- Cs2CuAsO4 (space group P1), Cu on Cs's site: ML-HSE06 (remark: further charges may be stable) charge-state transition level (0/+) referenced to the VBM 0.85 eV
- ordered Al0.5Ga0.5B3C3 (space group Pca21): ML-r2SCAN effective mass of electrons 0.50 m_0
- NbSr intermetallic (space group I41md): ML-r2SCAN formation energy from the elements 0.26 eV/atom
- Fm-3m Pt(111) on Pnma SrCaGe(001): ML-r2SCAN+rVV10 (remark: this method failed a lab check) work of interfacial separation 2.84 J/m^2
- RbH4C2PO6 (space group P21): ML-r2SCAN effective mass of electrons 9.3 m_0
- S solute in Ni at 400 K: ML-r2SCAN Gibbs free energy of grain boundary segregation -1.29 eV
- Zr3PaZn3GeRh4 (space group P-1): ML-r2SCAN estimated bandgap 0.00 eV
- CuCoSnS4 (space group Imma), interstitial Sn: ML-r2SCAN+rVV10 with HSE06 band edges (remark: further charges may be stable) charge-state transition level (0/+) referenced to the VBM 1.21 eV
- PdAs2 deposited on diamond (111): ML-r2SCAN with HSE06 band edges (remark: this method failed a lab check) ΦBn 4.05 eV
- amorphous boron aluminum silicon lanthanum oxynitride (Al/(B+Al+Si+La) = 0.29, Si/(B+Al+Si+La) = 0.26, La/(B+Al+Si+La) = 0.12, N/(N+O) = 0.22): ML-r2SCAN (remark: a learned potential made the glass) static dielectric constant ε0 8.3
- stack with a mixed oxide of thorium (75%) and lanthanum (25%) between amorphous SiO2 and amorphous HfO2: ML-r2SCAN (remark: a learned potential made the glass; this method failed a lab check; the HfO2 is largely crystalline) ΔVt -0.457 V
- amorphous Ba0.2Sb0.55Se0.25: ML-r2SCAN with HSE06's shift (remark: a learned potential made the glass; this method failed a lab check) estimated Tauc optical gap 0.84 eV